Machine-learning estimates for materials that may not exist:

β-Al0.75In0.5Ga0.75O3/β-Ga2O3 on β-LuIn0.5Ga0.5O3(001) by an ML model of a dielectric-dependent hybrid + SOC (remark: this method failed a lab check) -> electron barrier from the first layer into the second -0.19 eV
a-La$_{0.59}$Y$_{0.41}$O$_{1.5}$ by ML-r2SCAN+rVV10 (remark: a learned potential made the glass) -> Young's modulus 86 GPa
Mg$_{3}$Cr$_{2}$TaO$_{9}$ (Ama2) by ML-r2SCAN+U -> shear modulus 91 GPa
ZnSiIn$_{2}$N$_{4}$ (I-4), temperature: 300 by ML-r²SCAN -> mean lattice thermal conductivity with one isotope of each element at 300 K by the Boltzmann equation in r2SCAN 40 W/(m K)
amorphous Al71La29 oxide by ML-r²SCAN (remark: a learned potential made the glass) -> static dielectric constant 13.5
La$_{2}$SrSnC (P4/mmm) by ML-r²SCAN -> plasma frequency 1.32 eV
LaHfGe (P4/nmm), La and Hf on each other's sites, charge: 0 by ML-r²SCAN -> energy to exchange two nearby atoms 1.92 eV
Fm-3m NdTe(100) on I-42d CdGeAs2(101) by ML-r2SCAN+rVV10 (remark: this method failed a lab check) -> work of separation 0.99 J/m²
Pt$_{3}$Sn(111) on an YF$_{3}$(111) substrate by ML-r2SCAN+rVV10 (remark: this method failed a lab check) -> work of separation 0.56 J/m²
TbMgCuP$_{2}$ (P3m1) by ML-r²SCAN -> static dielectric constant 21.9
AgBiO$_{2}$ (R-3m), silver–bismuth anti-site defect pair, charge: 0 by ML-r²SCAN -> energy to exchange two nearby atoms 1.63 eV
Ag$_{2}$CuAl$_{2}$Te$_{5}$ (Cm) by ML-HSE06 -> estimated band gap 0.00 eV
a-Si$_{0.61}$La$_{0.26}$B$_{0.13}$O$_{1.805}$ by ML-r2SCAN+rVV10 (remark: a learned potential made the glass) -> density 3.51 g/cm³
C$_{11}$H$_{15}$N$_{5}$O$_{2}$ (P1) by ML-r2SCAN+rVV10 -> electron effective mass 6.5 electron masses
Lu2BeO4 (Fd-3m) by ML-r2SCAN+U -> shear modulus 79 GPa
Y(0001) contact to ML BiOCl by ML-r2SCAN+rVV10 with HSE06 band edges (remark: this method failed a lab check) -> electron barrier 0.33 eV
Mg$_{2}$ZnIn (P4/mmm) by ML-r²SCAN -> estimated band gap 0.00 eV
amorphous SiO2/HfO2 with an oxide layer of 50% Ra and 50% V by ML-r²SCAN (remark: a learned potential made the glass; this method failed a lab check; the HfO2 is largely crystalline) -> threshold shift -0.764 V
Sr2Fe3Al (P63/mmc) by ML-r²SCAN -> estimated band gap 0.00 eV
Zn$_{3}$GeB (Cmce) by ML-r2SCAN, quasi-harmonic to first order -> mean linear thermal expansion at 300 K by r2SCAN 16.1 10⁻⁶/K
N solute in hcp Co at 750 K by ML-r²SCAN -> free energy of segregation to grain boundaries -0.50 eV
YZr$_{2}$Cd$_{3}$Cu$_{12}$ (Cmcm) by ML-r²SCAN -> bulk modulus 121 GPa
La$_{8}$Ni$_{2}$Ru (C2/m), neutral vacant Ru site ($\mathrm{Va_{Ru}}$), in the ruthenium-rich limit by ML-r²SCAN -> formation energy 1.43 eV
CaZn$_{4}$AgPt$_{4}$ (Immm) by ML-r²SCAN -> plasma frequency 5.03 eV